Estimated by a model fitted to DFT

With ML-r2SCAN+rVV10, we obtain for Fm-3m SrO(100) on R-3m Cs2O(0001) a separation work of 0.23 J m-2.
Calculations on RuAl(110) on AlN(11−20) (wurtzite structure) with ML-r2SCAN+rVV10 (remark: this method failed its lab check) yield an ideal work of separation (W_sep) of 2.4 J m-2.
With ML-r2SCAN+rVV10, we obtain for V(110) on In2O3(110) (bixbyite structure) (remark: this method failed a lab check: a work of adhesion's change between two substrates) an ideal work of separation (W_sep) of 4.13 J m-2.
Calculations on V3Si(100)/ZrGeO4(001) with ML-r2SCAN+rVV10 (remark: this method failed a lab check: work of separation) yield a separation work of 2.59 J m-2.
With ML-r2SCAN+rVV10, we obtain for Pt2Si3(10-10)/TiN(100) a separation work of 1.55 J m-2.
With ML-r2SCAN+rVV10, we obtain for ErMg(100)/TaRu(110) a separation work of 3.35 J m-2.
Calculations on Fm-3m Cu(111) on R-3m PtTe(0001) with ML-r2SCAN+rVV10 yield a separation work of 1.51 J m-2.
With ML-r2SCAN+rVV10, we obtain for FePd(001)/Ti2AlN(0001) a separation work of 5.31 J m-2.